Surrogate-model predictions:

[ML-r²SCAN] Al₂ZnCrNi₆ (Cmc2₁), neutral Ni vacancy (V_Ni), μ_Ni at the Ni-rich limit: formation energy E_f = 1.00 eV
[ML-r²SCAN+U] AlWO₃ (R3m): shear modulus μ = 92 GPa